Approximate values from a learned model for possibly hypothetical materials

Calculations on BaLi2GeTe4 in C2/c, No. 15 with ML-r²SCAN yield a mean lattice thermal conductivity with one isotope of each element at 300 K by the Boltzmann equation in r2SCAN of 0.55 W/(m K).

Calculations on NpRb3F6 in P2_1/c, No. 14 (evaluated at temperature T = 300 K) with ML-r²SCAN yield an isotopically pure lattice thermal conductivity of 0.68 W/(m K).

With ML-r2SCAN+U, we obtain for CoNiNaO4 in C2/m, No. 12 (evaluated at temperature T = 300 K) an isotopically pure lattice thermal conductivity of 27.9 W/(m K).

With ML-r2SCAN+rVV10, we obtain for Al2Ba3As4 in Pnma, No. 62 (evaluated at temperature T = 300 K) an isotopically pure lattice thermal conductivity of 1.27 W/(m K).